# A fitted model's guesses for known or invented materials

crystal, symmetry, case, theory, result
Ba4CaAl5Ge, P-6m2, -, ML-r2SCAN, density ρ 3.96 g/cm3
W3O2Se2S2, P3m1, -, ML-r²SCAN+rVV10, estimated min. direct gap 1.09 eV
Zr2NbAuN2, C2/m, -, ML-r2SCAN, B/G ratio 2.24
Na3Mg2USe6, C2/m, -, ML-r2SCAN, valence-band separation E_v1 − E_v2 within the VBM spin channel 0.143 eV
Rb2Pu3O8(TeO3)2, P-1, -, ML-r²SCAN+U, Debye temp. (from avg. phonon frequency) 595 K
TlAgBiCl6, C2, -, ML-r²SCAN+rVV10, Young's modulus E 16.8 GPa
Zr2ZnRh6Au3, P-6m2, -, ML-r2SCAN, N(E_F) 0.573 per eV per atom
Ba5LaGaP3O15F, P-1, at 300 kelvin, ML-r2SCAN, frequency at 90% cumulative lattice thermal conductivity 175 cm⁻¹